Estimates for ideal, clean interfaces

formula; functional; remark; result
Pbca HfO2(010) on Pna21 CdP2(010); ML-estimated r²SCAN+rVV10; -; separation work 0.71 J m-2
film of Ru2Si(100) on chromium(110); ML-estimated r²SCAN+rVV10; -; separation work 4.61 J m-2
film of ruthenium(0001) on Hf5Si3(0001); ML-estimated r²SCAN+rVV10; -; separation work 4.51 J m-2
rhodium(111) bonded to Sn-terminated zirconium tin carbide (0001); ML-estimated r²SCAN+rVV10; this method has passed no lab check, and failed one on pairs that react; ideal work of separation (W_sep) 3.77 J m-2